Surrogate-model predictions

surrogate r2SCAN+rVV10 run on Hf₅Al₃N(10-11)/Sc₂Si₂O₇(110) interface (remark: this method failed a lab check: work of separation) finished: work of interfacial separation = 1.5 J m⁻²
surrogate r2SCAN+rVV10 run on LaH₂(110)/TaN(10-11) (P-6m2) interface finished: work of interfacial separation = 2.37 J m⁻²
surrogate r2SCAN+rVV10 run on Ta₅B₆(010)/Nb₂B₃(010) interface finished: work of interfacial separation = 6.17 J m⁻²
surrogate r2SCAN+rVV10 run on Cu₃Sn(021)/Zr₂Se(010) interface finished: work of interfacial separation = 2.49 J m⁻²